A fitted model's guesses for materials that may not exist

Calculations on Tl5S2Cl [I4/mcm, No. 140] with ML-r2SCAN with spin–orbit coupling yield a k-linear spin-splitting coefficient of the valence band of 0.0000 eV Å.